Machine-learning estimates, not calculations

Interstitial Bi (Bi_i) diffusion in zircon-type HfSiO4 (1+ charge state) was studied in ML-estimated HSE06, where its migration barrier equals 0.49 eV.

Va_Zr-mediated Re_Zr diffusion in monoclinic ZrO2 (1- charge state) was studied in ML-estimated r2SCAN, where its migration barrier equals 3.23 eV.

Within ML-estimated r2SCAN, interstitial Cu (Cu_i) diffusion in wurtzite BeO (1- charge state) is found to have a migration barrier of 0.75 eV.

Al migration by the interstitial mechanism in C (Fd-3m) (diamond-cubic, charge 0) was studied in estimated HSE06, where its migration barrier equals 1.6 eV.